InP/In0.5625Ga0.4375As0.125P0.875 on GaAs(110) / ML-HSE06 with spin–orbit coupling (remark: this method failed a lab check) / hole barrier from the first layer into the second: 0.09 eV
Zn0.4375Mg0.5625S0.25Se0.75–GaAs1−xPx (x = 0.4375) heterointerface on a (110) Si0.25Ge0.75 substrate / ML-HSE06 with spin–orbit coupling (remark: this method failed a lab check) / hole barrier from the first layer into the second: -1.37 eV
Zn0.9375Cd0.0625S0.375Te0.625–AlxGa1−xAs (x = 0.25) heterointerface on a (001) InP substrate / ML-HSE06 with spin–orbit coupling (remark: this method failed a lab check) / hole barrier from the first layer into the second: -0.33 eV
InxGa1−xAs (x = 0.125)–Al0.1875Ga0.8125As0.75Sb0.25 heterointerface on a (001) AlP0.625Sb0.375 substrate / ML-HSE06 with spin–orbit coupling (remark: this method failed a lab check) / hole barrier from the first layer into the second: -0.18 eV
AlAs–AlxGa1−xN (x = 0.1875) heterointerface on a (0001) In0.375Al0.625N substrate / ML-HSE06 with spin–orbit coupling (remark: this method failed a lab check) / hole barrier from the first layer into the second: 0.55 eV
In0.8125Al0.1875As/In0.4375Ga0.5625As on GaAs(001) / ML-HSE06 with spin–orbit coupling (remark: this method failed a lab check) / hole barrier from the first layer into the second: 0.02 eV
In0.5Al0.5As/InAs on GaSb(001) / ML-HSE06 with spin–orbit coupling (remark: this method failed a lab check) / hole barrier from the first layer into the second: -0.10 eV
InxAl1−xP (x = 0.75)–In0.75Ga0.25As0.875P0.125 heterointerface on a (001) In0.375Ga0.625As substrate / ML-HSE06 with spin–orbit coupling (remark: this method failed a lab check) / hole barrier from the first layer into the second: -0.61 eV
HgxZn1−xS (x = 0.5625)–In0.6875Ga0.3125As0.5625Sb0.4375 heterointerface on a (001) GaSb substrate / ML-HSE06 with spin–orbit coupling (remark: this method failed a lab check) / hole barrier from the first layer into the second: -0.88 eV
InAs–Zn0.375Cd0.625Se0.625Te0.375 heterointerface on a (110) GaSb substrate / ML-HSE06 with spin–orbit coupling (remark: this method failed a lab check) / hole barrier from the first layer into the second: 0.45 eV
InxAl1−xP (x = 0.9375)–In0.75Ga0.25As0.0625P0.9375 heterointerface on a (001) InP substrate / ML-HSE06 with spin–orbit coupling (remark: this method failed a lab check) / hole barrier from the first layer into the second: -0.13 eV
InxGa1−xSb (x = 0.25)–GaSb heterointerface on a (110) InAs substrate / ML-HSE06 with spin–orbit coupling (remark: this method failed a lab check) / hole barrier from the first layer into the second: 0.11 eV
In0.5625Al0.4375As0.9375P0.0625/InP on GaSb(001) / ML-HSE06 with spin–orbit coupling (remark: this method failed a lab check) / hole barrier from the first layer into the second: 0.14 eV
Ge–GaP1−xSbx (x = 0.0625) heterointerface on a (001) In0.3125Al0.6875P substrate / ML-HSE06 with spin–orbit coupling (remark: this method failed a lab check) / hole barrier from the first layer into the second: 0.83 eV
Al0.75Ga0.25As0.1875P0.5625Sb0.25–ZnxCd1−xS (x = 0.6875) heterointerface on a (110) Si substrate / ML-HSE06 with spin–orbit coupling (remark: this method failed a lab check) / hole barrier from the first layer into the second: 1.59 eV
GaAs1−xPx (x = 0.6875)–Al0.0625Ga0.9375As0.375Sb0.625 heterointerface on a (001) InP substrate / ML-HSE06 with spin–orbit coupling (remark: this method failed a lab check) / hole barrier from the first layer into the second: -0.46 eV